Estimates for ideal, clean interfaces

formula	theory	remark	work of separation [J/m²]
orthorhombic PbZrO3(100)/cubic Cu3TaSe4(110)	ML-predicted r2SCAN+rVV10	-	0.55
I4/mmm Pt2Si(112) on P-3m1 La2O3(01-11)	ML-predicted r2SCAN+rVV10	this method failed a lab check: work of separation	1.14
P4/mmm BaNb4O6(100) on Fm-3m LiF(100)	ML-predicted r2SCAN+rVV10	this method failed a lab check: work of separation	0.84
orthorhombic BiTi8O7(010)/hexagonal Tm(0001)	ML-predicted r2SCAN+rVV10	-	2.76
P21/c MoO2(10-1) on R-3 ZnPdF6(01-12)	ML-predicted r2SCAN+rVV10	this method failed a lab check: work of separation	1.43
Fm-3m Cu(100) on Pnma SrHfO3(010)	ML-predicted r2SCAN+rVV10	this method failed a lab check: work of separation	1.36
trigonal TiTe2(0001)/cubic GaN(111)B	ML-predicted r2SCAN+rVV10	this method failed a lab check: work of separation	0.58
Pm-3m TiRe(100) on Fm-3m CaTe(100)	ML-predicted r2SCAN+rVV10	this method failed a lab check: work of separation	1.9
cubic TmAu(110)/orthorhombic MoO3(100)	ML-predicted r2SCAN+rVV10	this method failed a lab check: work of separation	2.68
hexagonal LaCu2(10-11)/TaN(11-20) [P-6m2]	ML-predicted r2SCAN+rVV10	-	3.01
orthorhombic CuSe2(001)/trigonal CaZn2As2(10-11)	ML-predicted r2SCAN+rVV10	this method failed a lab check: work of separation	0.66
C2/m As2Te3(001) on P63/mmc Sc2O2S(0001)	ML-predicted r2SCAN+rVV10	-	0.28
P63/mmc Er(0001) on Im-3m Ta(111)	ML-predicted r2SCAN+rVV10	-	3.46
Sr(001) on CaMoO4(001) (scheelite structure)	ML-predicted r2SCAN+rVV10	this method failed a lab check: a work of adhesion's change between two substrates	1.05
cubic PdCu3(100)/orthorhombic VB(010)	ML-predicted r2SCAN+rVV10	-	4.05
I4/mmm ZrH2(101) on Pm-3m ScPd3(100)	ML-predicted r2SCAN+rVV10	-	2.91
cubic DyH2(110)/monoclinic PbTi3O7(100)	ML-predicted r2SCAN+rVV10	this method failed a lab check: work of separation	1.63
P63/mmc Nb2GaC(0001) on Pnma Cs2S(100)	ML-predicted r2SCAN+rVV10	this method failed a lab check: work of separation	0.66
tetragonal Hf3Si2(100)/hexagonal AuSn(0001)	ML-predicted r2SCAN+rVV10	-	3.38
cubic Ni(100)/rhombohedral Ba3W2O9(01-12)	ML-predicted r2SCAN+rVV10	this method failed a lab check: work of separation	0.95
hexagonal YSi2(11-20)/tetragonal CdSnP2(110)	ML-predicted r2SCAN+rVV10	this method failed a lab check: work of separation	0.93
rhombohedral KTbS2(10-14)/tetragonal Bi2O2Se(103)	ML-predicted r2SCAN+rVV10	-	0.85
cubic V3Ge(100)/hexagonal Mg(0001)	ML-predicted r2SCAN+rVV10	-	1.98
tetragonal GeO2(100)/monoclinic SrGa4O7(100)	ML-predicted r2SCAN+rVV10	-	1.38
orthorhombic ZrSi2(001)/orthorhombic HfGe2(010)	ML-predicted r2SCAN+rVV10	-	2.59
cubic DyH2(110)/hexagonal Zn(0001)	ML-predicted r2SCAN+rVV10	-	1.4
P4/mbm Nb3Si2(100) on R-3m RbDyO2(0001)	ML-predicted r2SCAN+rVV10	this method failed a lab check: work of separation	0.44
tetragonal Zr2Si(001)/cubic Al(100)	ML-predicted r2SCAN+rVV10	-	3.54
tetragonal ZnGa2Te4(001)/trigonal Ba3MgNb2O9(10-12)	ML-predicted r2SCAN+rVV10	-	0.99
tetragonal BaNb4O6(001)/cubic Pd3Sn(111)	ML-predicted r2SCAN+rVV10	-	1.4
P21/m ZrSe3(001) on Fm-3m ScN(100)	ML-predicted r2SCAN+rVV10	-	0.6
cubic Al(111)/tetragonal Ni2B(211)	ML-predicted r2SCAN+rVV10	-	3.85